| compound | symmetry | theory | static permittivity |
|---|---|---|---|
| GaTaVO6 | P42nm | ML-r2SCAN+U and PBEsol+U | 60.9 |